Surrogate-model predictions for possibly hypothetical materials:

## Cd1 Ga1 In1 Te4 (space group I-4, No. 82), vanadium atom occupying an In lattice site
an ML model of the study of a defect (r2SCAN+rVV10, against HSE06's band edges) results
remark: further charges may be stable
ΔE<sub>f</sub> of the defect at midgap under optimal growth conditions for its formation: 0.86 eV

## Sr12Sn4OS15 (space group I-43m), interstitial Na
an ML model of the study of a defect (r2SCAN, against HSE06's band edges, with one trapped carrier's self-interaction removed) results
remark: further charges may be stable
ΔE<sub>f</sub> of the defect at midgap under optimal growth conditions for its formation: 0.92 eV

## O5 Si2 Sr1 (space group C2/c, No. 15), Vac<sub>Sr</sub>, at the chemical potential limit most favorable to the defect
ML-r2SCAN with HSE06 band edges results
remark: further charges may be stable
E<sub>form</sub> (E<sub>F</sub> at midgap): 0.95 eV

## Cu6 Se8 Sn1 W1 (space group F-43m, No. 216), vanadium atom occupying a W lattice site, at the chemical potential limit most favorable to the defect
ML-r2SCAN with HSE06 band edges results
remark: further charges may be stable
E<sub>form</sub> (E<sub>F</sub> at midgap): 0.16 eV

## B13 C3 N12 (space group P-6, No. 174), C<sub>N</sub>, at the chemical potential limit most favorable to the defect
ML-r2SCAN with HSE06 band edges results
remark: further charges may be stable
E<sub>form</sub> (E<sub>F</sub> at midgap): 0.80 eV

## lithium cyanamide (space group I4/mmm, No. 139), O<sub>Li</sub>, at the chemical potential limit most favorable to the defect
ML-r2SCAN with HSE06 band edges results
remark: further charges may be stable
E<sub>form</sub> (E<sub>F</sub> at midgap): 3.77 eV

## Cd1 Cu2 Se3 Sn1 Te1 (space group Cm, No. 8), Tl<sub>Cd</sub>, at the chemical potential limit most favorable to the defect
ML-r2SCAN+rVV10 with HSE06 band edges results
remark: further charges may be stable
E<sub>form</sub> (E<sub>F</sub> at midgap): 0.46 eV

## Ba1 Cu2 Ge1 Se4 (space group P3<sub>1</sub>21, No. 152), N<sub>Se</sub>, at the chemical potential limit most favorable to the defect
ML-r2SCAN+rVV10 with HSE06 band edges results
remark: further charges may be stable
E<sub>form</sub> (E<sub>F</sub> at midgap): 2.53 eV

## Hg1 Mg2 S2 Se1 (space group Cmc2<sub>1</sub>, No. 36), Ni<sub>Mg</sub>
an ML model of the study of a defect (r2SCAN+rVV10, against HSE06's band edges, with one trapped carrier's self-interaction removed) results
remark: further charges may be stable
ΔE<sub>f</sub> of the defect at midgap under optimal growth conditions for its formation: 0.55 eV

## yttrium oxyfluoride (space group P2<sub>1</sub>/c, No. 14), Tm<sub>Y</sub>, at the chemical potential limit most favorable to the defect
ML-r2SCAN with HSE06 band edges results
remark: further charges may be stable
E<sub>form</sub> (E<sub>F</sub> at midgap): 0.14 eV

## Ag3 S2 Sb1 Se2 (space group C2, No. 5), F<sub>S</sub>, at the chemical potential limit most favorable to the defect
ML-r2SCAN+rVV10 with HSE06 band edges results
remark: further charges may be stable
E<sub>form</sub> (E<sub>F</sub> at midgap): 1.00 eV

## zinc pyrophosphate (space group C2, No. 5), Vac<sub>O</sub>, at the chemical potential limit most favorable to the defect
ML-r2SCAN with HSE06 band edges results
remark: further charges may be stable
E<sub>form</sub> (E<sub>F</sub> at midgap): 1.16 eV